Calculated results with some random noise added

| compound | space group | case | method | remark | result |
|---|---|---|---|---|---|
| monoclinic ZrO2 | P21/c | complex of one Y atom in place of a host Zr atom and a single Nb atom replacing Zr at nearest-neighbour separation | approximate HSE06 | - | energy released by the reaction Nb_Zr(+1) + Y_Zr(-1) → Nb_Zr–Y_Zr(0) 0.65 eV |
| Hf0.5Zr0.5O2 in hafnia's polar orthorhombic form, with Hf and Zr in alternate (001) planes | - | first-neighbour pair formed by the W_Hf substitutional defect and the Mg_Hf substitutional defect | approximate HSE06 | - | binding energy (positive if they attract) (Mg_Hf(-1) + W_Hf(+2) → Mg_Hf–W_Hf(+1)) 0.55 eV |
| β-Ga2O3 | - | calcium on the gallium site next to lithium in place of one gallium atom | approximate HSE06 | the host may rearrange around Ca_Ga–Li_Ga(+1) | binding energy of the complex formed via Ca_Ga(0) + Li_Ga(+1) → Ca_Ga–Li_Ga(+1) 1.82 eV |
| silicon | - | Al_Si-V_Si pair | approximate HSE06 | - | fixed-charge binding energy for Al_Si(-1) + v_Si(-1) → Al_Si–v_Si(-2) 1.25 eV |
| wurtzite GaN | P63mc | In_Ga-P_N complex | approximate HSE06 | - | binding energy evaluated at the conduction band's bottom -0.17 eV |
| rock-salt MgO | - | Al on Mg's site next to Li on Mg's site | approximate HSE06 | - | binding energy for all-neutral constituents 6.43 eV |
| wurtzite AlN | P63mc | B substituting for Al and the Ca-on-Al substitution on neighbouring sites | approximate HSE06 | - | binding energy (positive if they attract) (B_Al(0) + Ca_Al(0) → B_Al–Ca_Al(0)) 0.82 eV |
| alpha-quartz SiO2 | P3221 | Hf on Si's site next to interstitial Li | approximate HSE06 | - | binding energy (positive if they attract) (Fermi level at mid-gap) 0.67 eV |
| polar orthorhombic HfO2 | - | F_O-Mg_Hf complex | approximate HSE06 | the host may rearrange around F_O–Mg_Hf(+1); the host may rearrange around Mg_Hf(0) | binding energy (attraction positive) for F_O(+1) + Mg_Hf(0) → F_O–Mg_Hf(+1) 1.05 eV |
| α-quartz GeO2 | P3121 | one Al atom in place of a host Ge atom next to the H interstitial | approximate HSE06 | - | neutral complex dissociation energy 5.1 eV |
| InGaZnO4 | P2/m | In vacancy with Zn occupying one Ga site as its nearest neighbour, an ordered alloy | approximate HSE06 | Zn_Ga–v_In(-4) can rearrange into a lower defect; Zn_Ga–v_In(-4) may not be converged; Zn_Ga–v_In can rearrange into a lower defect | energy lowering upon pairing, Zn_Ga(-1) + v_In(-3) → Zn_Ga–v_In(-4) -1.12 eV |
| 4H-SiC | - | As_Si-O_C complex | approximate HSE06 | - | binding energy (positive if they attract) (Fermi level at the valence band's top) -1.83 eV |